SnZnV5Zr2C5 [P-6m2] by ML-r2SCAN => predicted band gap 0.00 eV
PbZrO3/LaInO3 heterojunction on SrTiTe3(001) by an ML model of a dielectric-dependent hybrid with spin–orbit coupling (remark: this method failed a lab check) => hole barrier from the first layer into the second 0.67 eV
Cd16PdTe16 [R3m] by ML-HSE06 => predicted band gap 0.99 eV
Mo in Ti at 400 K by ML-r2SCAN => free energy of segregation to grain boundaries -0.39 eV
amorphous Ge0.35Si0.2Te0.42Se0.03 by ML-r2SCAN+rVV10 (remark: a learned potential made the glass) => Young's modulus 32.4 GPa
IrGe/diamond (100) stack by ML-r2SCAN with HSE06 band edges (remark: this method failed a lab check) => electron barrier 4.75 eV
ZrAs2O7 [C2/c] by ML-r2SCAN => bulk modulus 76 GPa
AlAs/In0.1875Al0.8125As0.6875Sb0.3125 heterojunction on InP(001) by ML-HSE06 with spin–orbit coupling (remark: this method failed a lab check) => hole barrier from the first layer into the second -0.36 eV
HfGe2N4 [P4122], for T = 300 K by ML-r2SCAN => isotopically pure lattice thermal conductivity 11.7 W/(m K)
NbTiTaSi8Se [P4/mmm], (112) surface by ML-r2SCAN => work function 4.44 eV
amorphous In0.22Si0.57Se0.21 by ML-r2SCAN+rVV10 (remark: a learned potential made the glass) => density 4.18 g/cm³
Al3Cs2AsS4 [I-4m2], (001) surface by ML-r2SCAN => surface energy 0.30 J/m2
mercury in ruthenium at 850 K by ML-r2SCAN => free energy of segregation to grain boundaries -0.88 eV
Tl2SiAg2Hg2Sb4Se2 [P-1] by ML-r2SCAN+rVV10 (remark: without LO-TO splitting) => top optical phonon 386 cm-1
Pd2Ca2Si [Immm] by ML-r2SCAN => plasma frequency 4.32 eV
Cu2O (111)/hexagonal BN (0001) by ML-r2SCAN+rVV10 (remark: this method failed a lab check) => work of separation 0.49 J/m²
Ba2Ge [Fm-3m], at 300 K by ML-r2SCAN => isotopically pure lattice thermal conductivity 2.31 W/(m K)
Ga2Zn2Ag7 [Imm2] by ML-r2SCAN => shear modulus 26.9 GPa
SnNiLi [F-43m], (110) surface by ML-r2SCAN+rVV10 => work function 4.02 eV
Nb2SnMgBa4O12 [R-3m] by ML-r2SCAN => bulk modulus 145 GPa
AgAl/amorphous HfSiO4 by ML-r2SCAN (remark: a learned potential made the glass) => unrelaxed work of separation 0.85 J/m²
MoNi4/Si (100) stack, with interfacial C by ML-r2SCAN with HSE06 band edges (remark: this method failed a lab check) => electron barrier 0.59 eV
V3Ge (100)/YAlO3 (001) by ML-r2SCAN+rVV10 (remark: this method failed a lab check) => work of separation 2.29 J/m²
GeAs2S3O3 [R3] by ML-r2SCAN and r2SCAN+rVV10 => electronic permittivity 4.43
lutetium orthoniobate [P2/c], O_Lu by an ML model of the study of a defect (r2SCAN, against HSE06's band edges) (remark: further charges may be stable) => defect's formation energy in mid-gap, under the growth that favours it 4.47 eV
RhCu8Ta2Sr3O17 [P21], V_O by ML-r2SCAN with HSE06 band edges (remark: further charges may be stable) => transition level above valence band (+1/0) 1.19 eV
SbIr2 [Cmcm] by ML-r2SCAN => bulk modulus 218 GPa
MgCs4As2 [Pbca] by ML-r2SCAN => predicted band gap 0.86 eV
VS2–ML GaSe interface by ML-r2SCAN+rVV10 with HSE06 band edges (remark: this method failed a lab check) => electron barrier 2.08 eV
amorphous As26Zn6Si9Te59 by ML-r2SCAN+rVV10 (remark: a learned potential made the glass) => density 5.11 g/cm³
ZnBa2B2S7 [P212121] by ML-HSE06 => predicted band gap 3.20 eV
ZrTe2–ML PtTe2 interface by ML-r2SCAN+rVV10 with HSE06 band edges (remark: this method failed a lab check) => electron barrier 0.88 eV